Estimates, from a fitted model

Columns: ML-estimated energy gap [electron-volts]; ML-estimated hardness [GPa]; ML-estimated total thermal conductivity [W/(m K)]; ML-estimated tensile modulus [GPa]
NaAgIn₂ZrS₆ 1.86, 2.10, 0.9, 53
Sn0.02Zr0.98O3 4.22, 8.5, 5.3, 154
HfSiTe₄ 0.79, 2.23, 1.1, 45.5
Si(SO₃)₂ 6.77, 5.2, 5.5, 54
LaLiNiO₃ 2.99, 6.5, 3.2, 163
Zr₀.₄₂Ti₀.₅₈Se₂ 0.26, 1.51, 2.8, 56
La0.255Al0.765In1.96Ga1.02P4 1.93, 5.9, 4.5, 96
C₁₆H₁₀.₆₇Na₀.₃₃O (P2₁/c) 2.12, 2.14, 3.9, 13.2
Li₂Sn₃NiSe₈ 0.90, 1.80, 0.9, 45.3
CsCdPSe₃ 2.34, 1.37, 0.54, 25.3
Mg₂CoF₆ (Cmce) 5.21, 4.55, 4.4, 123
Ga₀.₉₂Hg₀.₀₈Sb₀.₉Te₀.₁ 0.64, 3.70, 3.7, 72
KBi₃O₅ 2.77, 2.54, 1.5, 51
Ta₆VSb₃O₂₅ 3.47, 8.2, 2.6, 179
BaMgSnO4 4.01, 6.5, 3.0, 143
BrIn(IO₃)₄ 3.71, 2.35, 1.1, 41.0